Machine-learning estimates (not first-principles results):

With ML-r²SCAN, we obtain for the (210) surface of MnSi (Pnma) a surface energy γ of 1.64 J/m². Calculations on the (100) surface of Rh5PdPt6 (Immm) with ML-r²SCAN yield a surface energy γ of 2.13 J/m². With ML-r²SCAN, we obtain for a tetragonal V5GaAl2(111) slab (I4/mmm, #139) a surface energy γ of 2.30 J/m². With ML-r²SCAN, we obtain for an orthorhombic K2BeO2(010) slab (Ibam, #72) a surface energy γ of 0.32 J/m². Calculations on an orthorhombic SrRuIn4(100) slab (Pmma, #51) with ML-r²SCAN yield a surface energy γ of 0.95 J/m². With ML-r²SCAN, we obtain for an orthorhombic LaCuAu3(110) slab (Cmcm, #63) a surface energy γ of 0.93 J/m². With ML-r2SCAN+rVV10, we obtain for the (001) surface of Ge2SeS (P21/m) a surface energy γ of 0.24 J/m². Calculations on a triclinic C12H14N6Ni(01-1) slab (P-1, #2) with ML-r2SCAN+rVV10 yield a surface energy γ of 0.13 J/m². Calculations on a triclinic SrSb8(101) slab (P-1, #2) with ML-r²SCAN yield a surface energy γ of 0.32 J/m². With ML-r²SCAN, we obtain for a tetragonal TcMo2O8(001) slab (P4/mmm, #123) a surface energy γ of 0.26 J/m². Calculations on the (110) surface of Co4AlTe5 (I-4) with ML-r2SCAN+rVV10 yield a surface energy γ of 0.63 J/m². Calculations on a trigonal LiZn2Ag3(0001) slab (P3m1, #156) with ML-r²SCAN yield a surface energy γ of 0.85 J/m².